Estimated by a model fitted to DFT

With ML-predicted HSE06, we obtain for a single Lu atom replacing Al as a nearest neighbour of the Al vacancy in α-Al2O3 (remark: shallow levels aren't counted) a ε(-2/-3) above the valence band maximum of 2.02 eV.
Calculations on Si_int in charge state +2 in ZnO (P63mc) (wurtzite) with ML-estimated r2SCAN yield an energy barrier for diffusion (excluding formation) of 0.99 eV.
Calculations on the La_Si-V_Si pair [-2] in SiC (4H) with surrogate r2SCAN yield a rate-limiting migration barrier of 3.58 eV.
With estimated HSE06, we obtain for the As_C–V_C complex with charge +1 in C (diamond-cubic) a migration energy of 8.84 eV.
Calculations on the Si_N-Ta_Si pair in β-Si3N4 (P63/m) with surrogate HSE06 (remark: shallow levels aren't counted) yield a +4/+3 transition level relative to the CBM (downward) of 5.05 eV.
Calculations on a nearest-neighbor pair of a V_Hf vacancy and scandium substituting for hafnium in Hf0.5Zr0.5O2 in hafnia's polar orthorhombic form, with Hf and Zr in alternate (001) planes with surrogate HSE06 yield a binding energy (positive if they attract) (Sc_Hf(0) + v_Hf(0) → Sc_Hf–v_Hf(0)) of 0.74 eV.
Calculations on the nearest-neighbour configuration of Be at a site normally held by Ce and As occupying one O site in fluorite CeO2 with ML-predicted HSE06 (remark: shallow levels aren't counted) yield a transition level above valence band (-1/-3) of 2.57 eV.
Calculations on Sb in interstitial configuration in charge state -1 in zircon, ZrSiO4 with ML-HSE06 yield a kinetic barrier to long-range diffusion of 0.53 eV.
Calculations on vacancy-assisted W on Be sites (with V_Be) in the 0 charge state in wurtzite BeO with ML-r2SCAN yield a migration barrier of 3.14 eV.
Calculations on a nearest-neighbor pair of a silicon vacancy and silver replacing a silicon atom in c-Si with estimated HSE06 yield a fixed-charge binding energy for Ag_Si(+1) + v_Si(0) → Ag_Si–v_Si(+1) of 3.01 eV.
Calculations on Sn on Ga's site next to interstitial Li in wurtzite GaN with estimated HSE06 yield a Fermi-level-dependent binding energy at the valence band's top of -0.45 eV.
With estimated HSE06, we obtain for yttrium substituting for tungsten beside boron in place of one tungsten atom in tungstenite (WS2) (P63/mmc) a binding energy (positive if they attract) (B_W(0) + Y_W(-1) → B_W–Y_W(-1)) of 1.22 eV.